Machine-learning estimates, not calculations

| Compound | Functional | Remark | Result |
|---|---|---|---|
| PdF₄(010) [Fdd2] covered by Ni(100) [Fm3̄m] | estimated r²SCAN+rVV10 | this method failed a lab check: work of separation | separation work 3.84 J m⁻² |
| Ti(101̄0) [P6₃/mmc] covered by LaPb₃(100) [Pm3̄m] | estimated r²SCAN+rVV10 | - | separation work 2.53 J m⁻² |
| Sr(111) on TiSi(110) (FeB structure) | estimated r²SCAN+rVV10 | this method has passed no lab check, and failed one on pairs that react | ideal work of separation (W_sep) 1.68 J m⁻² |
| Pnma Pd3B(001) on Pmc21 AlGaN2(100) [wurtzite (11-20)] | estimated r²SCAN+rVV10 | this method failed a lab check: work of separation | separation work 2.35 J m⁻² |
| CoGe(110) [C2/m] covered by PtGe₂(010) [Pnnm] | estimated r²SCAN+rVV10 | - | separation work 2.82 J m⁻² |
| SnNb₂O₆(100) [C2/c] covered by TiAl₃(112) [I4/mmm] | estimated r²SCAN+rVV10 | this method failed a lab check: work of separation | separation work 0.96 J m⁻² |
| Pm-3m BaNbO3(100) on I4/mmm In(101) | estimated r²SCAN+rVV10 | - | separation work 1.1 J m⁻² |
| Pm-3m TiRu(111) on F-43m GaN(110) | estimated r²SCAN+rVV10 | this method failed a lab check: work of separation | separation work 3.03 J m⁻² |
| Pr₂O₃(100) [Ia3̄] covered by ZnAl₂Se₄(001) [I4̄] | estimated r²SCAN+rVV10 | - | separation work 1.56 J m⁻² |
| Pnma Cr3C(001) on I4/mcm Fe2B(101) | estimated r²SCAN+rVV10 | - | separation work 5.69 J m⁻² |
| Pm-3n V3Sn(100) on I41/amd YSi2(001) | estimated r²SCAN+rVV10 | - | separation work 2.94 J m⁻² |
| Ti₅Al₂C₃(0001) [R3̄m] covered by LaRu₂(111) [Fd3̄m] | estimated r²SCAN+rVV10 | - | separation work 3.01 J m⁻² |